{"formula": "Ca1 Li2 Pt3", "sg": "P6/mmm", "xc": "ML-r2SCAN", "bulk modulus [GPa]": 107}
{"formula": "ZrSc2Fe2Si2Ge", "sg": "P212121", "xc": "ML-r2SCAN", "bulk modulus [GPa]": 116}
{"formula": "Al1 Bi2 Se1", "sg": "Pbam", "xc": "ML-r2SCAN", "bulk modulus [GPa]": 19.2}
{"formula": "KTi5In2Te2O5", "sg": "I4/mmm", "xc": "ML-r2SCAN", "bulk modulus [GPa]": 50.1}
{"formula": "Co1 Ge7 Mn7 Ni8 Rh8 Sn1", "sg": "I-4m2", "xc": "ML-r2SCAN", "bulk modulus [GPa]": 184}
{"formula": "Cr5 Mo5 Pd1 Rh1", "sg": "C222_1", "xc": "ML-r2SCAN", "bulk modulus [GPa]": 188}
{"formula": "B2 Fr1 O2 Sc2", "sg": "P-3m1", "xc": "ML-r2SCAN", "bulk modulus [GPa]": 112}
{"formula": "Ba3 Mo2 N2 O6", "sg": "R-3m", "xc": "ML-r2SCAN", "bulk modulus [GPa]": 69}
{"formula": "Ti3CN2", "sg": "Immm", "xc": "ML-r2SCAN", "bulk modulus [GPa]": 287}
{"formula": "Ge3 Hf1 Th4", "sg": "I4/mcm", "xc": "ML-r2SCAN", "bulk modulus [GPa]": 93}
{"formula": "Cs5 F13 Ti1 Zr1", "sg": "P3m1", "xc": "ML-r2SCAN", "bulk modulus [GPa]": 22.5}
{"formula": "Li1 Sb1 Te2", "sg": "P-3m1", "xc": "ML-r2SCAN", "bulk modulus [GPa]": 29.8}
{"formula": "CaAs2S4", "sg": "P1", "xc": "ML-r2SCAN+rVV10", "bulk modulus [GPa]": 25.3}
{"formula": "Ir3 Ru2", "sg": "P-3m1", "xc": "ML-r2SCAN", "bulk modulus [GPa]": 358}
{"formula": "Pt2IrCuGa4", "sg": "Amm2", "xc": "ML-r2SCAN", "bulk modulus [GPa]": 169}
{"formula": "VSiB", "sg": "Cmcm", "xc": "ML-r2SCAN", "bulk modulus [GPa]": 221}